Rough figures, taken from calculations and perturbed at random

Formula & Symmetry & System & Method & Remark & Result \\
\hline
sphalerite ZnSe & - & N incorporated on the Se sublattice paired with a Zn-site vacancy & approximate HSE & N_Se–v_Zn can rearrange into a lower defect & pairing energy (positive means attraction) for (N$_\text{Se}$-V$_\text{Zn}$)$^{2-}$ from N$_\text{Se}^{-}$ + V$_\text{Zn}^{-}$ 0.4 eV \\
monoclinic HfO2 & P21/c & N on O's site next to Ti on Hf's site & approximate HSE & - & pairing energy (positive means attraction) for (N$_\text{O}$-Ti$_\text{Hf}$)$^{-}$ from N$_\text{O}^{-}$ + Ti$_\text{Hf}^{0}$ 0.67 eV \\
alpha-SnO & - & Ga incorporated on the Sn sublattice paired with an O-site vacancy & approximate HSE & - & pairing energy (positive means attraction) for (Ga$_\text{Sn}$-V$_\text{O}$)$^{+}$ from Ga$_\text{Sn}^{-}$ + V$_\text{O}^{2+}$ 0.95 eV \\
β-Ga$_2$O$_3$ & C2/m, No. 12 & Hf incorporated on the Ga sublattice paired with N incorporated on the O sublattice & approximate HSE & - & pairing energy (positive means attraction) for (Hf$_\text{Ga}$-N$_\text{O}$)$^{0}$ from Hf$_\text{Ga}^{+}$ + N$_\text{O}^{-}$ 0.68 eV \\
alpha-quartz SiO$_2$ & P3$_2$21, No. 154 & F interstitial paired with a H interstitial & approximate HSE & F_i can rearrange into a lower defect & pairing energy (positive means attraction) for (F$_\text{i}$-H$_\text{i}$)$^{0}$ from F$_\text{i}^{-}$ + H$_\text{i}^{+}$ 2.36 eV \\
monoclinic ZrO$_2$ & P2$_1$/c, No. 14 & Ge incorporated on the Zr sublattice paired with Si incorporated on the Zr sublattice & approximate HSE & - & pairing energy (positive means attraction) for (Ge$_\text{Zr}$-Si$_\text{Zr}$)$^{0}$ from Ge$_\text{Zr}^{0}$ + Si$_\text{Zr}^{0}$ 0.65 eV \\
rock-salt MgO & - & Al incorporated on the Mg sublattice paired with a Mg-site vacancy & approximate HSE & - & pairing energy (positive means attraction) for (Al$_\text{Mg}$-V$_\text{Mg}$)$^{-}$ from Al$_\text{Mg}^{+}$ + V$_\text{Mg}^{2-}$ 0.7 eV \\
ordered Hf$_{0.5}$Zr$_{0.5}$O$_2$ & Pc, No. 7 & Al incorporated on the Zr sublattice paired with a H interstitial, an ordered alloy & approximate HSE & - & pairing energy (positive means attraction) for (Al$_\text{Zr}$-H$_\text{i}$)$^{2-}$ from Al$_\text{Zr}^{-}$ + H$_\text{i}^{-}$ 0.08 eV \\
Si-I & - & S at a substitutional site paired with Se at a substitutional site & approximate HSE & - & pairing energy (positive means attraction) for Fermi energy at mid-gap 1.86 eV \\
alpha-GaN & - & C incorporated on the Ga sublattice paired with C incorporated on the N sublattice & approximate HSE & the host may rearrange around C_Ga–C_N(+3) & pairing energy (positive means attraction) for (C$_\text{Ga}$-C$_\text{N}$)$^{3+}$ from C$_\text{Ga}^{2+}$ + C$_\text{N}^{+}$ 2.48 eV \\
hexagonal BN & - & C incorporated on the B sublattice paired with a N-site vacancy & approximate HSE & C_B–v_N can rearrange into a lower defect & pairing energy (positive means attraction) for (C$_\text{B}$-V$_\text{N}$)$^{0}$ from C$_\text{B}^{0}$ + V$_\text{N}^{0}$ 2.25 eV \\
3C-SiC & F$\bar{4}$3m, No. 216 & C-site vacancy paired with a H interstitial & approximate HSE & - & pairing energy (positive means attraction) for neutral defects 2.49 eV \\
bixbyite In$_2$O$_3$ & Ia$\bar{3}$, No. 206 & Al incorporated on the In sublattice paired with Ga incorporated on the In sublattice & approximate HSE & - & pairing energy (positive means attraction) for (Al$_\text{In}$-Ga$_\text{In}$)$^{0}$ from Al$_\text{In}^{0}$ + Ga$_\text{In}^{0}$ -0.26 eV \\
InGaZnO4 & P2/m & N on O's site next to interstitial F, an ordered alloy & approximate HSE & N_O–F_i(+1) can rearrange into a lower defect; the host may rearrange around N_O–F_i(+1); N_O–F_i can rearrange into a lower defect; the host may rearrange around N_O(+2); F_i can rearrange into a lower defect & pairing energy (positive means attraction) for (N$_\text{O}$-F$_\text{i}$)$^{+}$ from N$_\text{O}^{2+}$ + F$_\text{i}^{-}$ 2.51 eV \\
zinc-blende Si$_{0.5}$Ge$_{0.5}$ & F$\bar{4}$3m, No. 216 & P incorporated on the Ge sublattice paired with an O interstitial, an ordered alloy & approximate HSE & - & pairing energy (positive means attraction) for neutral defects 0.71 eV \\
zinc-blende GaAs & - & Be incorporated on the Ga sublattice paired with O incorporated on the As sublattice & approximate HSE & - & pairing energy (positive means attraction) for (Be$_\text{Ga}$-O$_\text{As}$)$^{0}$ from Be$_\text{Ga}^{-}$ + O$_\text{As}^{+}$ 0.43 eV \\
molybdenite (MoS$_2$) & P6$_3$/mmc, No. 194 & N incorporated on the S sublattice paired with Re incorporated on the Mo sublattice & approximate HSE & the donor level of Re_Mo is probably too deep & pairing energy (positive means attraction) for (N$_\text{S}$-Re$_\text{Mo}$)$^{0}$ from N$_\text{S}^{-}$ + Re$_\text{Mo}^{+}$ 0.73 eV \\
diamond (C) & - & N at a substitutional site paired with Si at a substitutional site & approximate HSE & - & pairing energy (positive means attraction) for Fermi energy at the conduction band edge 1.43 eV \\
wurtzite AlN & P63mc & Ge on Al's site next to Mg on Al's site & approximate HSE & - & pairing energy (positive means attraction) for neutral defects 5.21 eV \\
sapphire (Al$_2$O$_3$) & - & La incorporated on the Al sublattice paired with La incorporated on the Al sublattice & approximate HSE & - & pairing energy (positive means attraction) for (La$_\text{Al}$-La$_\text{Al}$)$^{+}$ from La$_\text{Al}^{0}$ + La$_\text{Al}^{+}$ 0.61 eV \\
zinc-blende ZnS & F-43m & Ag on Zn's site next to a vacancy of S & approximate HSE & - & pairing energy (positive means attraction) for (Ag$_\text{Zn}$-V$_\text{S}$)$^{-}$ from Ag$_\text{Zn}^{-}$ + V$_\text{S}^{0}$ 1.02 eV \\
beta-Si$_3$N$_4$ & P6$_3$/m, No. 176 & B incorporated on the Si sublattice paired with Si on the N site & approximate HSE & B_Si–Si_N(0) can rearrange into a lower defect; B_Si–Si_N can rearrange into a lower defect & pairing energy (positive means attraction) for neutral defects 4.29 eV \\